Predictions of a model fitted to DFT for known or invented materials.

ML-r2SCAN+rVV10 run on Rb3CuTe2 (space group R-3c) finished: basal-plane hole effective mass = 12.5 m₀